Estimated by a model fitted to DFT

Task: estimate the surrogate HSE06 result for the Be_i-Fe_i pair in wurtzite GaN [P63mc].
Answer: fixed-charge binding energy for Be_i(+2) + Fe_i(0) + e⁻ → Be_i–Fe_i(+1) 0.52 eV